Properties predicted by machine learning.

MgCo2AsN (space group Ama2); ML-r2SCAN; log moment slope with log volume 2.39
orthorhombic Mg<sub>3</sub>AsO<sub>4</sub> (space group Cmmm, orthorhombic), (241) surface; ML-r2SCAN+U; estimated gap at face 1.04 eV
monoclinic Zr<sub>5</sub>P<sub>6</sub> (space group C2/m, monoclinic); ML-r2SCAN; interband ε2 (0.5 eV) 23.1
BaCo2Ga3 (space group Cmcm); ML-r2SCAN; interband ε2 (0.75 eV) 40.4
trigonal PtIr<sub>5</sub>Te<sub>8</sub> (space group P-3m1, trigonal); ML-r2SCAN; daylight through a 10 nm film 26.5 %
Ba2Mn9Co3Sn3 (space group I4/mmm); ML-r2SCAN; lowest plasmon 12.6 eV
Tb3Ir7Os2 (space group R-3m); ML-r2SCAN; reflectance (633 nm) 65.6 %
V2Pt2N (space group R-3m); ML-r2SCAN; permittivity at 633 nm (ε2) 30.4